Surrogate-model predictions

Within ML-predicted HSE06, the F-W pair (F_O–W_Ge) in hexagonal germanium dioxide (remark: shallow levels aren't counted) is found to have a charge-state transition level (0/+) referenced to the VBM of 4.33 eV.
Co_i diffusion in 4H-silicon carbide in No. 186 (neutral charge state) was studied in ML-HSE06, where its migration barrier equals 1.47 eV.
Within ML-predicted HSE06, the Cu-O pair (Cu_Ga–O_i) in ZB gallium arsenide is found to have a pair binding energy (neutral pair from neutral constituents, positive if bound) of 0.25 eV.
Within surrogate HSE06, interstitial Cl next to interstitial O in diamond cubic Si in Fd-3m is found to have a pair binding energy (E_F at midgap, positive if bound) of 0.72 eV.
Within estimated r2SCAN, vacancy-assisted diffusion of substitutional Br on O sites in β-gallium oxide in No. 12 (1+ charge state) is found to have a migration barrier of 3.69 eV.
The Be-S pair (Be_Zr–S_O) in HZO in No. 7 (chemically ordered alloy) was studied in ML-estimated HSE06, where its pair binding energy ((Be_Zr–S_O)^{4+} formed from Be_Zr^{0} + S_O^{4+}, positive if bound) equals 5.58 eV.
Br_i diffusion in wurtzite zinc oxide in No. 186 (3+ charge state) was studied in surrogate r2SCAN, where its migration barrier equals 0.92 eV.
Within ML-estimated HSE06, the Cl-Zn pair (Cl_O–Zn_Y) in cubic yttrium oxide (remark: shallow levels aren't counted) is found to have a charge-state transition level (+/2+) referenced to the VBM of 0.76 eV.
The As-Be pair (As_Ge–Be_i) in diamond-cubic germanium was studied in ML-estimated HSE06, where its pair binding energy ((As_Ge–Be_i)^{+} formed from As_Ge^{+} + Be_i^{0}, positive if bound) equals 0.42 eV.
Within ML-estimated HSE06, As on Hf's site next to N on O's site in monoclinic HfO2 in P21/c (remark: shallow levels aren't counted) is found to have a charge-state transition level (0/4+) referenced to the VBM of 1.57 eV.
Within ML-predicted HSE06, the B-B pair (B_Al–B_Al) in θ-alumina is found to have a pair binding energy (neutral pair from neutral constituents, positive if bound) of -0.07 eV.
Within ML-predicted HSE06, the As-N pair (As_Ti–N_i) in anatase titanium dioxide in No. 141 is found to have a pair binding energy ((As_Ti–N_i)^{2-} formed from As_Ti^{-} + N_i^{-}, positive if bound) of 0.47 eV.
The As-F pair (As_Ce–F_i) in cubic ceria was studied in ML-estimated HSE06, where its pair binding energy ((As_Ce–F_i)^{0} formed from As_Ce^{+} + F_i^{-}, positive if bound) equals 0.76 eV.
Within ML-predicted HSE06, Ge_i diffusion in wurtzite beryllium oxide in No. 186 (2+ charge state) is found to have a migration barrier of 1.53 eV.
Within surrogate HSE06, the C-F pair (C_Ga–F_N) in wurtzite gallium nitride (remark: shallow levels aren't counted) is found to have a charge-state transition level (+/3+) referenced to the VBM of 1.98 eV.
The Mg-Cu pair (Mg_Mo–Cu_i) in 2H-molybdenum disulfide in No. 194 was studied in estimated HSE06, where its pair binding energy ((Mg_Mo–Cu_i)^{2-} formed from Mg_Mo^{3-} + Cu_i^{+}, positive if bound) equals 1.67 eV.
Vacancy-assisted diffusion of substitutional Be on Zn sites in zinc blende ZnSe in No. 216 (2- charge state) was studied in ML-estimated r2SCAN, where its migration barrier equals 1.46 eV.
Within estimated HSE06, Sc_i diffusion in rutile tin dioxide in No. 136 (3+ charge state) is found to have a migration barrier of 0.54 eV.
Pt on Si's site next to interstitial O in zinc-blende SiGe in F-43m (an ordered alloy) was studied in ML-HSE06, where its pair binding energy ((Pt_Si–O_i)^{-} formed from Pt_Si^{-} + O_i^{0}, positive if bound) equals 0.39 eV.
The In-W pair (In_B–W_B) in h-boron nitride in No. 194 was studied in surrogate HSE06 (remark: shallow levels aren't counted), where its charge-state transition level (2-/-) referenced to the VBM equals 5.37 eV.
Within surrogate HSE06, the Be-Mo pair (Be_La–Mo_La) in A-lanthanum oxide (remark: shallow levels aren't counted) is found to have a charge-state transition level (2+/4+) referenced to the VBM of 0.74 eV.
C_i diffusion in orthorhombic disilicon dinitride oxide in No. 36 (2- charge state) was studied in ML-predicted HSE06, where its migration barrier equals 2.14 eV.
Within ML-HSE06, the P-Ti pair (P_C–Ti_C) in diamond (carbon) is found to have a pair binding energy ((P_C–Ti_C)^{2+} formed from P_C^{+} + Ti_C^{+}, positive if bound) of -1.44 eV.
The Sr-Li pair (Sr_W–Li_i) in 2H-tungsten diselenide was studied in estimated HSE06, where its pair binding energy ((Sr_W–Li_i)^{+} formed from Sr_W^{0} + Li_i^{+}, positive if bound) equals 0.4 eV.